Surrogate-model predictions

| Crystal | Symmetry | System | Method | Remark | Result |
|---|---|---|---|---|---|
| diamond-cubic Ge | Fd-3m | C on Ge's site next to interstitial Na | ML-predicted DFT-HSE06 | - | E_bind for (C_Ge–Na_i)^{•} formed from C_Ge^{×} + Na_i^{•} (energy cost of separating the pair) -0.13 eV |
| aluminium nitride (AlN) | - | yttrium incorporated on the aluminum sublattice complexed with zinc incorporated on the aluminum sublattice | surrogate DFT-HSE06 | - | E_bind for (Y_Al–Zn_Al)′ formed from Y_Al^{×} + Zn_Al′ (energy cost of separating the pair) 0.05 eV |
| wurtzite GaN | P63mc | Cu on Ga's site next to Mn on Ga's site | surrogate DFT-HSE06 | - | E_bind for (Cu_Ga–Mn_Ga)^{×} formed from Cu_Ga′ + Mn_Ga^{•} (energy cost of separating the pair) 0.96 eV |
| monoclinic hafnium(IV) oxide | - | molybdenum incorporated on the hafnium sublattice complexed with manganese at an interstitial site | ML-estimated DFT-HSE06 | shallow levels aren't counted | (+/0) defect level above the top of the valence band 3.55 eV |
| elemental silicon (Si) | - | manganese at an interstitial site complexed with nickel at an interstitial site | ML-estimated DFT-HSE06 | - | E_bind for E_F at the CBM (energy cost of separating the pair) 0.34 eV |
| fluorite calcium difluoride | - | carbon incorporated on the fluorine sublattice complexed with phosphorus incorporated on the fluorine sublattice | ML-DFT-HSE06 | shallow levels aren't counted | (3+/+) defect level above the top of the valence band 4.24 eV |
| m-zirconium(IV) oxide | - | iron incorporated on the zirconium sublattice complexed with niobium incorporated on the zirconium sublattice | ML-DFT-HSE06 | shallow levels aren't counted | (2−/3−) defect level above the top of the valence band 4.83 eV |
| h-BN | P63/mmc | C on B's site next to Si on B's site | estimated DFT-HSE06 | - | E_bind for neutral defects (energy cost of separating the pair) 0.94 eV |
| alpha-quartz silicon(IV) oxide | P3221, no. 154 | fluorine at an interstitial site complexed with lithium at an interstitial site | ML-predicted DFT-HSE06 | - | E_bind for neutral defects (energy cost of separating the pair) 6.88 eV |
| zinc-blende Si0.5Ge0.5 | - | boron incorporated on the germanium sublattice complexed with oxygen incorporated on the germanium sublattice, modeled as an ordered alloy | surrogate DFT-HSE06 | - | E_bind for (B_Ge–O_Ge)′ formed from B_Ge′ + O_Ge^{×} (energy cost of separating the pair) 0.14 eV |
| C | Fd-3m | N on C's site next to interstitial F | surrogate DFT-HSE06 | - | E_bind for (N_C–F_i)′ formed from N_C^{×} + F_i′ (energy cost of separating the pair) 1.06 eV |
| β-trisilicon tetranitride | - | carbon incorporated on the silicon sublattice complexed with scandium incorporated on the silicon sublattice | ML-DFT-HSE06 | shallow levels aren't counted | (2−/3−) defect level above the top of the valence band 4.73 eV |
| zinc monoselenide (ZnSe) | - | indium incorporated on the zinc sublattice complexed with sodium at an interstitial site | surrogate DFT-HSE06 | - | E_bind for (In_Zn–Na_i)^{×} formed from In_Zn^{•} + Na_i^{•} + 2 e⁻ (energy cost of separating the pair) -0.12 eV |
| theta-aluminum(III) oxide | - | arsenic incorporated on the oxygen sublattice complexed with nitrogen at an interstitial site | ML-DFT-HSE06 | shallow levels aren't counted | (4+/3+) defect level above the top of the valence band 0.36 eV |
| β-gallium sesquioxide | C2/m, no. 12 | iron incorporated on the gallium sublattice complexed with scandium incorporated on the gallium sublattice | surrogate DFT-HSE06 | - | E_bind for (Fe_Ga–Sc_Ga)^{×} formed from Fe_Ga^{×} + Sc_Ga^{×} (energy cost of separating the pair) 0.03 eV |
| 3C-carborundum | - | antimony incorporated on the carbon sublattice complexed with hydrogen at an interstitial site | ML-predicted DFT-HSE06 | shallow levels aren't counted | (2+/0) defect level above the top of the valence band 1.19 eV |
| cubic ceric oxide | - | tin incorporated on the cerium sublattice complexed with strontium incorporated on the cerium sublattice | ML-predicted DFT-HSE06 | shallow levels aren't counted | acceptor ionization energy (0/−) 1.02 eV |
| red copper oxide (Cu2O) | Pn-3m, no. 224 | migration of the titanium interstitial, cuprite, charge state 0 | surrogate DFT-HSE06 | - | migration barrier 0.9 eV |
| α-quartz germanium(IV) oxide | - | phosphorus incorporated on the oxygen sublattice complexed with beryllium at an interstitial site | surrogate DFT-HSE06 | - | E_bind for (P_O–Be_i)^{•} formed from P_O′ + Be_i^{••} (energy cost of separating the pair) 2.56 eV |
| Si2N2O | Cmc21 | Te migration by the vacancy mechanism, orthorhombic, on N's site, paired with a vacancy of N, charge +2 | ML-predicted DFT-HSE06 | - | migration barrier 4.54 eV |
| gallium monophosphide (GaP) | - | indium incorporated on the gallium sublattice complexed with sodium at an interstitial site | estimated DFT-HSE06 | - | E_bind for neutral defects (energy cost of separating the pair) 0.08 eV |
| zinc-blende AlAs | F-43m | F on As's site next to interstitial Li | ML-estimated DFT-HSE06 | - | E_bind for (F_As–Li_i)^{•} formed from F_As^{×} + Li_i^{•} (energy cost of separating the pair) 0.57 eV |
| bixbyite yttrium sesquioxide | - | nickel incorporated on the yttrium sublattice complexed with an oxygen monovacancy | ML-predicted DFT-HSE06 | - | E_bind for (Ni_Y–V_O)′′′ formed from Ni_Y′′′ + V_O^{×} (energy cost of separating the pair) 0.9 eV |
| cassiterite (tin(IV) oxide) | - | chlorine incorporated on the oxygen sublattice complexed with nickel at an interstitial site | ML-predicted DFT-HSE06 | - | E_bind for (Cl_O–Ni_i)^{••} formed from Cl_O^{•} + Ni_i^{•} (energy cost of separating the pair) -0.32 eV |
| gallium monoarsenide (GaAs) | - | tin incorporated on the gallium sublattice complexed with lithium at an interstitial site | estimated DFT-HSE06 | - | E_bind for (Sn_Ga–Li_i)^{••} formed from Sn_Ga^{•} + Li_i^{•} (energy cost of separating the pair) -0.32 eV |
| hafnium(IV) silicate (HfSiO4) | I41/amd, no. 141 | tantalum incorporated on the hafnium sublattice complexed with hydrogen at an interstitial site | ML-estimated DFT-HSE06 | - | E_bind for (Ta_Hf–H_i)′′′′ formed from Ta_Hf′′′ + H_i′ (energy cost of separating the pair) -0.21 eV |
| cadmium(II) telluride (CdTe) | - | tellurium monovacancy complexed with vanadium at an interstitial site | surrogate DFT-HSE06 | - | E_bind for (V_Te–vanadium_i)^{•} formed from V_Te^{×} + vanadium_i^{•} (energy cost of separating the pair) 0.76 eV |
| indium gallium zinc oxide (InGaZnO4) | P2/m, no. 10 | magnesium incorporated on the zinc sublattice complexed with tungsten incorporated on the gallium sublattice, modeled as an ordered alloy | ML-DFT-HSE06 | shallow levels aren't counted | (3+/2+) defect level above the top of the valence band 1.99 eV |
| bixbyite diindium trioxide | Ia-3, no. 206 | sodium incorporated on the indium sublattice complexed with an oxygen monovacancy | surrogate DFT-HSE06 | shallow levels aren't counted | (2+/+) defect level below the bottom of the conduction band 2.39 eV |
| MgO | Fm-3m | Na on Mg's site next to interstitial K | ML-predicted DFT-HSE06 | - | E_bind for neutral defects (energy cost of separating the pair) 6.8 eV |
| HfZrO4 | Pc | In on Hf's site next to Sr on Hf's site, an ordered alloy | estimated DFT-HSE06 | - | E_bind for Fermi level at the host's own trapped hole's level (energy cost of separating the pair) 0.2 eV |
| beryllium monoxide (BeO) | P63mc, no. 186 | migration of the palladium interstitial, wurtzite, charge state 0 | ML-predicted DFT-r2SCAN | - | migration barrier 0.57 eV |